Machine-learning estimates, not calculations

| compound | space group | case | functional | remark | result |
|---|---|---|---|---|---|
| sinoite (Si2N2O) | - | complex formed by a Be interstitial defect and B substituting for Si | ML-DFT-HSE06 | - | Eb (isolated defects minus complex) for (B_Si–Be_i)⁻ from B_Si⁻ + Be_i⁰ 0.51 eV |
| GaN | - | complex formed by Hf substituting for Ga and Ge substituting for Ga | estimated DFT-HSE06 | shallow levels aren't counted | transition level ε(0/2+) measured from the VBM 3.19 eV |
| 4H-SiC | - | complex formed by Pd substituting for Si and Be substituting for Si | surrogate DFT-HSE06 | - | Eb (isolated defects minus complex) for Fermi energy at the conduction band edge -1.42 eV |
| Si | - | interstitial Zr diffusion, singly positive | ML-DFT-r2SCAN | - | migration barrier 2.41 eV |
| AlN | - | complex formed by a C interstitial defect and B substituting for Al | ML-DFT-HSE06 | - | Eb (isolated defects minus complex) for (B_Al–C_i)²⁻ from B_Al⁰ + C_i²⁻ 1.47 eV |
| CaF2 | Fm-3m | La on Ca's site next to P on Ca's site | ML-predicted DFT-HSE06 | - | Eb (isolated defects minus complex) for neutral pair from neutral constituents 3.57 eV |
| baddeleyite-type HfO2 | - | complex formed by a Mn interstitial defect and W substituting for Hf | ML-estimated DFT-HSE06 | shallow levels aren't counted | transition level ε(2+/3+) measured from the VBM 2.5 eV |
| corundum (Al2O3) | - | complex formed by Zr substituting for Al and Te substituting for O | ML-predicted DFT-HSE06 | - | Eb (isolated defects minus complex) for (Te_O–Zr_Al)⁺ from Te_O⁰ + Zr_Al⁺ 0.46 eV |
| CdTe | - | diffusion of Cd-site W via Cd vacancies, net charge 0 | ML-DFT-HSE06 | - | migration barrier 1.78 eV |
| rutile TiO2 | - | interstitial W diffusion, net charge +4 | estimated DFT-r2SCAN | - | migration barrier 1.7 eV |
| α-quartz SiO2 | P3221 | I on O's site next to Zr on Si's site | surrogate DFT-HSE06 | shallow levels aren't counted | transition level ε(-/0) measured from the VBM 6.99 eV |
| C | Fd-3m, cubic | complex formed by a Ni interstitial defect and a K interstitial defect | estimated DFT-HSE06 | shallow levels aren't counted | transition level ε(+/2+) measured from the VBM 1.03 eV |
| rutile GeO2 | P42/mnm, tetragonal | complex formed by a Li interstitial defect and C substituting for O | ML-estimated DFT-HSE06 | shallow levels aren't counted | transition level ε(+/3+) measured from the VBM 1.48 eV |
| HfZrO4 | Pc, monoclinic | complex formed by Mg substituting for Zr and Br substituting for O, ordered alloy structure | ML-predicted DFT-HSE06 | shallow levels aren't counted | transition level ε(3-/-) measured from the VBM 5.38 eV |
| InP | - | complex formed by a P vacancy and Na substituting for In | ML-estimated DFT-HSE06 | - | Eb (isolated defects minus complex) for Fermi energy at mid-gap 1.47 eV |
| beta-Si3N4 | - | complex formed by a Fe interstitial defect and Al substituting for Si | ML-DFT-HSE06 | - | Eb (isolated defects minus complex) for (Al_Si–Fe_i)⁺ from Al_Si⁰ + Fe_i⁺ 1.48 eV |
| LaAlO3 | R-3c | As migration by the interstitial mechanism, rhombohedral, charge -1 | ML-estimated DFT-r2SCAN | - | migration barrier 0.96 eV |
| BN | F-43m, cubic | complex formed by Si substituting for B and F substituting for N | surrogate DFT-HSE06 | - | Eb (isolated defects minus complex) for (F_N–Si_B)⁰ from F_N⁻ + Si_B⁺ 2.76 eV |
| GaAs | - | complex formed by Y substituting for Ga and O substituting for As | surrogate DFT-HSE06 | - | Eb (isolated defects minus complex) for (O_As–Y_Ga)⁺ from O_As⁺ + Y_Ga⁰ 0.97 eV |
| monoclinic ZrO2 | P21/c | interstitial Cu next to interstitial N | ML-estimated DFT-HSE06 | - | Eb (isolated defects minus complex) for (Cu_i–N_i)⁰ from Cu_i⁺ + N_i⁻ 0.84 eV |
| beta-Ga2O3 | C2/m, monoclinic | complex formed by a H interstitial defect and As substituting for O | estimated DFT-HSE06 | - | Eb (isolated defects minus complex) for (As_O–H_i)²⁺ from As_O⁺ + H_i⁺ -0.1 eV |
| Ge | - | Br–vacancy pair | ML-predicted DFT-HSE06 | - | Eb (isolated defects minus complex) for neutral pair from neutral constituents 3.49 eV |
| CuAu-I ordered InGaAs2 | P-4m2, tetragonal | complex formed by a N interstitial defect and Ta substituting for Ga, ordered alloy structure | ML-DFT-HSE06 | - | Eb (isolated defects minus complex) for (Ta_Ga–N_i)⁺ from Ta_Ga⁺ + N_i⁰ 1.13 eV |
| MgO | Fm-3m | Al on Mg's site next to interstitial C | ML-estimated DFT-HSE06 | - | Eb (isolated defects minus complex) for Fermi energy at the conduction band edge 1.57 eV |